Machine-learning estimates, not calculations

compound	symmetry	case	theory	remark	result
4H-SiC	P63mc	Cl on C's site next to F on C's site	ML-estimated HSE06	shallow levels aren't counted	(3+/2+) charge transition level above the VBM 1.5 eV
beta-Si₃N₄	-	Sn substitutional on Si next to a C substitutional on Si (Sn_Si–C_Si)	surrogate HSE06	shallow levels aren't counted	(2-/4-) charge transition level above the VBM 4.82 eV